Estimates, from a fitted model

Each compound, then its ML-estimated band gap [eV]
TlSb4.14As0.86S8 1.62
RbLu0.2Cr0.8Se2 1.18
SbSe0.75S0.25I (Pnma) 1.66
Y3Si5S1.8N7.2O 3.82
O0.1S0.9Sb2 0.75
NaMnSb0.15As0.85 0.89
CdAg6Br8 2.53
HgNaPS4 (Pc) 2.95
CuTb3P3Se13 1.71
W2SO7 3.09
GeAs6PtS18 1.81
TlCsGe 0.45
K2PAsO2 2.78
Sr0.9Ta2B0.1As2O11 3.91
CoFeLa2H2O7 1.80
Cu6P0.97Ge0.03S5Br 2.13
Rb0.95Cs0.05Ni2Se3 0.74
Rb6Mn0.98Zn0.02Se4 2.44
Pb0.95Ca0.05O 2.35
Ni6Ge6H12O24 4.07
AgIn3Rb2Se6 1.71
Ba3W0.9S0.1O6 3.51
GdYbS3 1.76
ZnTlEuS4 1.60
CuBa2Cl2O2 2.08
ZnTe0.1Se1.9 1.76
Ga1.96Bi0.04O3 4.82
Lu0.47Tb0.53VO4 3.56
Sr3GeO5 4.64
FeAgMgS2Te 1.12
V4ZnNa2Ge2Se12 1.09
CuP1.8Sb0.2 (P21/c) 1.25